# Properties predicted by machine learning for real and hypothetical materials

ML-r²SCAN run on tetragonal AlCu2Ni7Rh14(001) surface [I4/mmm] finished: surface energy γ = 2.25 J m⁻²
ML-r²SCAN+rVV10 run on rhombohedral ordered In0.25Ga0.75As(11-20) surface [R3m] finished: surface energy γ = 0.72 J m⁻²
ML-r²SCAN run on monoclinic Li5Ni4GaSn2O12(11-2) surface [C2] finished: surface energy γ = 1.07 J m⁻²
ML-r²SCAN+rVV10 run on rhombohedral Zn4MnSe5(11-20) surface [R3m] finished: surface energy γ = 0.56 J m⁻²
ML-r²SCAN+rVV10 run on tetragonal GeSe3(001) surface [P43] finished: surface energy γ = 0.15 J m⁻²
ML-r²SCAN+rVV10 run on CoSi2Bi [Pmmn], (010) surface finished: surface energy γ = 0.53 J m⁻²
ML-r²SCAN+U run on Mn2Ge(P2O7)2 [C2/c], (110) surface finished: surface energy γ = 0.66 J m⁻²
ML-r²SCAN run on Mg5ZrSb [P4/mmm], (113) surface finished: surface energy γ = 0.80 J m⁻²
ML-r²SCAN+rVV10 run on tetragonal Pr2O2S (praseodymium oxysulfide) [I4/mmm], (116) surface finished: surface energy γ = 1.06 J m⁻²
ML-r²SCAN run on tetragonal TiV2Ru3(001) surface [P4/mmm] finished: surface energy γ = 2.76 J m⁻²
ML-r²SCAN run on monoclinic Sr2AcBiO6(10-1) surface [P21/c] finished: surface energy γ = 0.93 J m⁻²
ML-r²SCAN run on Mg2CdZn2Te5 [C2], (112) surface finished: surface energy γ = 0.33 J m⁻²
ML-r²SCAN+rVV10 run on hexagonal SrTa3Se6(10-11) surface [P63/mcm] finished: surface energy γ = 0.86 J m⁻²
ML-r²SCAN run on LuNiAl2 [Cmcm], (130) surface finished: surface energy γ = 1.72 J m⁻²
ML-r²SCAN run on cubic TaV2(110) surface [Fd-3m] finished: surface energy γ = 2.97 J m⁻²
ML-r²SCAN run on YZrSbO6 [Pna21], (001) surface finished: surface energy γ = 1.47 J m⁻²
ML-r²SCAN+rVV10 run on triclinic Ta2Nb4In2CoRh5(100) surface [P-1] finished: surface energy γ = 2.33 J m⁻²
ML-r²SCAN run on tetragonal FeIr4Al5(113) surface [P4/mmm] finished: surface energy γ = 2.43 J m⁻²
ML-r²SCAN run on rhombohedral Ru3Se8(10-10) surface [R-3] finished: surface energy γ = 0.75 J m⁻²
ML-r²SCAN run on rhombohedral ZnHfF6(10-14) surface [R-3m] finished: surface energy γ = 0.46 J m⁻²
ML-GGA-PBEsol run on orthorhombic DyOsB4(011) surface [Pbam] finished: surface energy γ = 2.73 J m⁻²
ML-r²SCAN+U run on triclinic CdGaSbO5(100) surface [P1] finished: surface energy γ = 1.18 J m⁻²
ML-r²SCAN run on La2RuRh [Fm-3m], (110) surface finished: surface energy γ = 0.95 J m⁻²
ML-r²SCAN+rVV10 run on Tl3O [P-31c], (0001) surface finished: surface energy γ = 0.31 J m⁻²